# Machine-learning estimates (not simulated directly)

We ran an ML model of the study of a defect (r2SCAN, against HSE06's band edges) on a H(i) center in Cu2ZnSiS4 (copper zinc silicon sulfide) (space group I-42m, #121) (remark: further charges may be stable) and found that its defect formation enthalpy at mid-gap EF under the growth conditions most favourable to the defect is 2.1 eV.